Surrogate-model predictions

{"formula": "I4/mcm Cr₅B₃(001) on top of Pnma BiCuS₂(001)", "xc": "estimated r2SCAN+rVV10", "remark": "this method failed a lab check: work of separation", "work of interfacial separation [J/m²]": 3.63}
{"formula": "Cmmm Ta₅B₆(010) on top of P3̄m1 Ni₂In₃(0001)", "xc": "estimated r2SCAN+rVV10", "work of interfacial separation [J/m²]": 2.29}
{"formula": "P4/mmm PdHg(111) on top of F4̄3m TaRuSb(110)", "xc": "estimated r2SCAN+rVV10", "remark": "this method failed a lab check: work of separation", "work of interfacial separation [J/m²]": 2.67}
{"formula": "Al(001) on Ta2Si(101) (CuAl2 structure)", "xc": "estimated r2SCAN+rVV10", "remark": "this method has passed no lab check, and failed one on pairs that react", "work of separation (WoS) [J/m²]": 3.16}
{"formula": "Fm-3m PtSn2(110) on F-43m GaAs(110)", "xc": "estimated r2SCAN+rVV10", "remark": "this method failed a lab check: work of separation", "work of interfacial separation [J/m²]": 0.8}
{"formula": "Im3̄m Fe(100) on top of Pm3̄m HoRh(110)", "xc": "estimated r2SCAN+rVV10", "work of interfacial separation [J/m²]": 3.29}
{"formula": "Sb(0001) bonded to MoSi-terminated Mo₃Si(001)", "xc": "estimated r2SCAN+rVV10", "remark": "this method has passed no lab check, and failed one on pairs that react", "work of separation (WoS) [J/m²]": 1.52}
{"formula": "P-3m1 SiTe2(0001) on R-3m NaInS2(10-11)", "xc": "estimated r2SCAN+rVV10", "remark": "this method failed a lab check: work of separation", "work of interfacial separation [J/m²]": 0.24}
{"formula": "Pm3̄m RuAl(100) on top of I4/mmm K₂UO₄(001)", "xc": "estimated r2SCAN+rVV10", "remark": "this method failed a lab check: work of separation", "work of interfacial separation [J/m²]": 0.91}
{"formula": "P63/mmc Re(10-10) on Fdd2 Y3Ge5(010)", "xc": "estimated r2SCAN+rVV10", "work of interfacial separation [J/m²]": 3.31}
{"formula": "Fd3̄m TiW(100) [bcc (100)] on top of P6̄2m TaN(112̄0)", "xc": "estimated r2SCAN+rVV10", "work of interfacial separation [J/m²]": 4.16}
{"formula": "Pm3̄m YPt₃(100) on top of Pm3̄m BaSnO₃(110)", "xc": "estimated r2SCAN+rVV10", "remark": "this method failed a lab check: work of separation", "work of interfacial separation [J/m²]": 1.99}
{"formula": "Pm3̄m TbZn(100) on top of Fm3̄m NaCl(100)", "xc": "estimated r2SCAN+rVV10", "remark": "this method failed a lab check: work of separation", "work of interfacial separation [J/m²]": 0.49}
{"formula": "Pm-3m LuPd(110) on Pa-3 PdAs2(100)", "xc": "estimated r2SCAN+rVV10", "work of interfacial separation [J/m²]": 2.51}
{"formula": "P6₃/mmc AuSn(101̄0) on top of P3̄m1 Ti₂O(101̄0)", "xc": "estimated r2SCAN+rVV10", "work of interfacial separation [J/m²]": 3.21}
{"formula": "I4/mmm KAgO(101) on top of Cmc2₁ Mg₂PN₃(100)", "xc": "estimated r2SCAN+rVV10", "work of interfacial separation [J/m²]": 0.83}
{"formula": "Fm-3m ScSb(100) on Cmcm HfGe2(001)", "xc": "estimated r2SCAN+rVV10", "work of interfacial separation [J/m²]": 1.26}
{"formula": "Pm3̄m LaCd(110) on top of I4̄2d CuInS₂(110)", "xc": "estimated r2SCAN+rVV10", "remark": "this method failed a lab check: work of separation", "work of interfacial separation [J/m²]": 1.98}
{"formula": "R3̄c InF₃(011̄2) on top of R3̄ ZnSnF₆(011̄2)", "xc": "estimated r2SCAN+rVV10", "work of interfacial separation [J/m²]": 1.37}
{"formula": "I4₁/amd Sn(100) on top of R3̄m LiRhO₂(101̄4)", "xc": "estimated r2SCAN+rVV10", "remark": "this method failed a lab check: work of separation", "work of interfacial separation [J/m²]": 1.7}
{"formula": "Sb(0001) bonded to TiAl-terminated Ti₃AlN(111)", "xc": "estimated r2SCAN+rVV10", "remark": "this method has passed no lab check, and failed one on pairs that react", "work of separation (WoS) [J/m²]": 1.74}
{"formula": "I4/mcm Ta₂Ni(110) on top of P6̄2m CaAgP(101̄0)", "xc": "estimated r2SCAN+rVV10", "remark": "this method failed a lab check: work of separation", "work of interfacial separation [J/m²]": 3.1}
{"formula": "P4/mcc NbTe₄(100) on top of P2/c ZnWO₄(111)", "xc": "estimated r2SCAN+rVV10", "remark": "this method failed a lab check: work of separation", "work of interfacial separation [J/m²]": 0.36}
{"formula": "I4₁/amd YSi₂(103) on top of P6/mmm ThNi₂(101̄0)", "xc": "estimated r2SCAN+rVV10", "work of interfacial separation [J/m²]": 4.09}